Machine-learning estimates, not calculations

compound  functional  remark  work of separation [J/m²]
CuTe(001)/NdTe(100)  ML-estimated r²SCAN+rVV10  -  0.81
KrF2(101)/triclinic HfZrO4(001) [baddeleyite (001)]  ML-estimated r²SCAN+rVV10  -  1.15
Pm-3m Ca3SnO(100) on P-3m1 Nd2O2S(0001)  ML-estimated r²SCAN+rVV10  -  0.77
Sc5Ge3(10-10)/ZnCl2(100)  ML-estimated r²SCAN+rVV10  this method failed a lab check: work of separation  2.28
TiRu(100)/Ni3Sn4(001)  ML-estimated r²SCAN+rVV10  -  3.34
R-3m Sb(01-15) on Pm-3m TlCl(110)  ML-estimated r²SCAN+rVV10  this method failed a lab check: work of separation  0.27
Ti(10-11)/Ca3VN3(001)  ML-estimated r²SCAN+rVV10  this method failed a lab check: work of separation  2.68
ScPtSb(110)/ZnSnSb2(110)  ML-estimated r²SCAN+rVV10  -  1.78
Pa(101)/ZrNi3(0001)  ML-estimated r²SCAN+rVV10  -  4.33
Na2Te(111)/La2Pd2O5(100)  ML-estimated r²SCAN+rVV10  -  0.64
TaN-terminated tungsten carbide-structured TaN(10−11) covered by Ca(001)  ML-estimated r²SCAN+rVV10  this method has passed no lab check, and failed one on pairs that react  2.64
P-3m1 Ba3MgNb2O9(01-11) on Amm2 BaTiO3(100)  ML-estimated r²SCAN+rVV10  -  2.87
Ni3B(010)/FeNi3(111)  ML-estimated r²SCAN+rVV10  -  4.96
Al(100)/ZrRh3(111)  ML-estimated r²SCAN+rVV10  -  4.41
LaCuOSe(100)/CdAs2(110)  ML-estimated r²SCAN+rVV10  -  0.8
Dy(10-10)/PdGe(101)  ML-estimated r²SCAN+rVV10  -  3.16
Nb2B3(010)/FeNi(001)  ML-estimated r²SCAN+rVV10  -  4.14
I4/mmm TaNi2(110) on Fd-3m YRh2(100)  ML-estimated r²SCAN+rVV10  -  3.82
SrHg(100)/ZrMo2O8(001)  ML-estimated r²SCAN+rVV10  this method failed a lab check: work of separation  2.53
NbRh3(100)/VIr3(111)  ML-estimated r²SCAN+rVV10  -  5.43
Cmcm ScSi(001) on P4/mmm FePt(100)  ML-estimated r²SCAN+rVV10  -  3.96
Fm-3m Cu(100) on Fd-3m C(100)  ML-estimated r²SCAN+rVV10  this method failed a lab check: work of separation  3.36
R-3m MoB2(01-12) on P6/mmm LaCu2(10-10)  ML-estimated r²SCAN+rVV10  -  3.45
TaSe3(10-1)/Ir2Si(001)  ML-estimated r²SCAN+rVV10  -  1.04
C2/m NbSb2(20-1) on Fm-3m Pt(111)  ML-estimated r²SCAN+rVV10  -  2.92
Tc(10-10)/Ba4As2O(110)  ML-estimated r²SCAN+rVV10  this method failed a lab check: work of separation  1.53
I4/mcm Pt3Ge(101) on P63/mmc GaS(0001)  ML-estimated r²SCAN+rVV10  this method failed a lab check: work of separation  0.59
MgAg(110)/InGaO3(0001)  ML-estimated r²SCAN+rVV10  this method failed a lab check: work of separation  1.95
Imm2 Cu2SnTe3(010) on Immm RbO(011)  ML-estimated r²SCAN+rVV10  this method failed a lab check: work of separation  0.28
R-3m NaErS2(10-14) on I-42d CaGeN2(001)  ML-estimated r²SCAN+rVV10  -  1.19
CoPt(001)/ScGe(001)  ML-estimated r²SCAN+rVV10  -  3.52
ZrSi2(010)/ScAlN2(010) [wurtzite (10-10)]  ML-estimated r²SCAN+rVV10  this method failed a lab check: work of separation  2.29